ML estimates for real and hypothetical materials (not calculations):

[ML-DFT (r2SCAN)] LaCr5As2 [Immm, No. 71]: bulk modulus B = 76 GPa